Surrogate-model predictions

At the ML-estimated HSE06 level, Si on the Hf site beside Nb replacing a Hf atom in polar orthorhombic HfO2 shows a reaction energy gain for Nb_Hf(-2) + Si_Hf(-2) → Nb_Hf–Si_Hf(-4) of -0.23 eV.